Values estimated by a neural network for materials that may not exist (not calculations)

ML-r2SCAN+rVV10 run on C13H9BCl3N [I-42d, No. 122] finished: formation energy per atom = -0.12 eV per atom
ML-DFT-r2SCAN run on CaGa8Cu4 [I4/mmm] finished: formation energy per atom = -0.14 eV per atom